Machine-learning estimates, not calculations

According to estimated r2SCAN+rVV10, Re(0001) grown on Bi(01-12) has a work of separation of 2.5 J/m².

At the estimated r2SCAN+rVV10 level, VB(010) grown on MgGeO$_3$(110) (remark: this method failed a lab check: work of separation) shows a work of separation of 2 J/m².

According to estimated r2SCAN+rVV10, Hf$_3$Te$_2$(001) grown on InN(10-10) (remark: this method failed a lab check: work of separation) has a work of separation of 0.6 J/m².

According to estimated r2SCAN+rVV10, I4/mmm TiAl3(101) on P-6m2 WC(11-20) has a work of separation of 4.2 J/m².

At the estimated r2SCAN+rVV10 level, Hf(10-11) grown on PtSb(10-10) shows a work of separation of 3.2 J/m².

At the estimated r2SCAN+rVV10 level, CaMg$_2$Bi$_2$(0001) grown on LiZnP(110) shows a work of separation of 0.9 J/m².

At the estimated r2SCAN+rVV10 level, Ac(100) grown on Al(100) shows a work of separation of 2.1 J/m².

According to estimated r2SCAN+rVV10, FeCo(110) grown on RuSb$_2$(010) (remark: this method failed a lab check: work of separation) has a work of separation of 2.3 J/m².

At the estimated r2SCAN+rVV10 level, Ta(110) grown on NaYS$_2$(10-14) (remark: this method failed a lab check: work of separation) shows a work of separation of 1.4 J/m².

According to estimated r2SCAN+rVV10, PdGe(111) grown on Ge(111) (remark: this method failed a lab check: work of separation) has a work of separation of 2 J/m².

According to estimated r2SCAN+rVV10, Cmc21 Ca3Ti2O7(100) on Fm-3m K2O(111) has a work of separation of 0.6 J/m².

At the estimated r2SCAN+rVV10 level, Fm-3m Ir2P(100) on P63/mmc Ti2GaC(0001) shows a work of separation of 6.6 J/m².

At the estimated r2SCAN+rVV10 level, NbIr(110) grown on V$_6$Si$_5$(011) shows a work of separation of 4.6 J/m².

At the estimated r2SCAN+rVV10 level, Nb$_4$O$_5$(100) grown on Ba$_3$P$_{14}$(010) (remark: this method failed a lab check: work of separation) shows a work of separation of 1.8 J/m².

According to estimated r2SCAN+rVV10, NiSb(10-11) grown on KMgF$_3$(100) (remark: this method failed a lab check: work of separation) has a work of separation of 0.7 J/m².

At the estimated r2SCAN+rVV10 level, Al(001) on WO3(010) (monoclinic tungsten trioxide structure) (remark: this method failed a lab check: a work of adhesion's change between two substrates) shows a work of separation of 1.6 J/m².

At the estimated r2SCAN+rVV10 level, P6/mmm TiB2(0001) on P63/mmc ZrNi3(10-10) shows a work of separation of 5.5 J/m².

According to estimated r2SCAN+rVV10, Fm-3m LaH2(111) on Pm-3m SrTl(111) has a work of separation of 1.1 J/m².

According to estimated r2SCAN+rVV10, Pmc21 AlInN2(100) [wurtzite (11-20)] on P63/mmc CuScO2(11-22) has a work of separation of 2.8 J/m².

According to estimated r2SCAN+rVV10, YNi$_2$(110) grown on Bi$_2$MgO$_6$(110) (remark: this method failed a lab check: work of separation) has a work of separation of 6.9 J/m².

According to estimated r2SCAN+rVV10, cubic La(100) grown on VB(010) has a work of separation of 2.8 J/m².

According to estimated r2SCAN+rVV10, P213 CoSi(110) on Pnma CaSnO3(100) (remark: this method failed a lab check: work of separation) has a work of separation of 1.9 J/m².

At the estimated r2SCAN+rVV10 level, HoTl(100) grown on YRh$_2$(111) shows a work of separation of 3.5 J/m².

At the estimated r2SCAN+rVV10 level, ThP(100) grown on Ba$_2$Nb$_5$O$_9$(001) shows a work of separation of 2 J/m².

According to estimated r2SCAN+rVV10, the Y(0001)/ZrO$_2$(101) (tetragonal zirconia type) interface (remark: this method failed a lab check: a work of adhesion's change between two substrates) has a work of separation of 2.1 J/m².

According to estimated r2SCAN+rVV10, Pmn21 WTe2(001) on P63/mmc Nb2GaC(10-10) has a work of separation of 0.9 J/m².

At the estimated r2SCAN+rVV10 level, Mo$_2$N(100) grown on Bi$_2$O$_2$Se(101) (remark: this method failed a lab check: work of separation) shows a work of separation of 1.7 J/m².

According to estimated r2SCAN+rVV10, hexagonal La(0001) grown on Hf$_2$S(10-12) has a work of separation of 2.5 J/m².

According to estimated r2SCAN+rVV10, FeAs$_2$(010) grown on CaAl$_4$O$_7$(100) has a work of separation of 0.8 J/m².

At the estimated r2SCAN+rVV10 level, TiTe$_2$(0001) grown on Ta$_2$C(0001) shows a work of separation of 1.8 J/m².

At the estimated r2SCAN+rVV10 level, SrPd$_2$(111) grown on SrHg(111) shows a work of separation of 2 J/m².

At the estimated r2SCAN+rVV10 level, PtSi(100) grown on TaN(10-10) (P-6m2) shows a work of separation of 1.9 J/m².